Surrogate-model predictions

crystal & functional & remark & ideal work of separation [J/m2] \\
\hline
FeAl3Si2(001) (Pbcn)/Mg(10-11) (P6_3/mmc) interface & surrogate r2SCAN+rVV10 & - & 1.9 \\
Fd-3m ZrW2(110) on Pbcn BiVO4(010) & surrogate r2SCAN+rVV10 & this method failed a lab check: work of separation & 2.6 \\
ThN(100) (Fm-3m)/PaN(100) (Fm-3m) interface & surrogate r2SCAN+rVV10 & - & 3 \\
Cmce Ga(111) on Cmcm BaZnOS(110) & surrogate r2SCAN+rVV10 & this method failed a lab check: work of separation & 1.3 \\
Ta2O5(100) (C2/c)/ZnPtF6(01-12) (R-3) interface & surrogate r2SCAN+rVV10 & - & 0.8 \\
Im-3m W(100) on Fd-3m ZrW2(111) & surrogate r2SCAN+rVV10 & - & 5.7 \\
PdHg(111) (P4/mmm)/CdF2(111) (Fm-3m) interface & surrogate r2SCAN+rVV10 & this method failed a lab check: work of separation & 0.6 \\
PbSe(110) (Fm-3m)/Zn2SnO4(001) (Imma) [spinel (100)] interface & surrogate r2SCAN+rVV10 & - & 1.2 \\
Li2PdO2(001) (Immm)/SrCaSi(101) (Pnma) interface & surrogate r2SCAN+rVV10 & - & 1.2 \\
P4/mbm V3B2(201) on P-6m2 WC(10-10) & surrogate r2SCAN+rVV10 & - & 5.6 \\
Ba3GeO(010) (Pnma)/ZnAs(100) (Pbca) interface & surrogate r2SCAN+rVV10 & - & 1.2 \\
Fe(110) on LaB6(111) (calcium hexaboride structure) & surrogate r2SCAN+rVV10 & this method has passed no lab check, and failed one on pairs that react & 3 \\